Properties predicted by machine learning.

ML-r²SCAN+SOC predicts that monoclinic Rb1 Sc3 Te5 (C2/m, No. 12) has a spin-splitting coefficient αCB of 0.000 eV Å.
ML-r²SCAN gives Ti5O2 (C2/c) an Im ε_inter at ħω = 1.5 eV of 26.
ML-r²SCAN+rVV10 gives BaLaAgSe3 (P21/m) a ratio of bulk to shear moduli (K/G) of 1.9.
ML-r²SCAN predicts that Ca7Cu17O24 (Pm) has a logarithmic volume derivative of the magnetic moment of 0.1.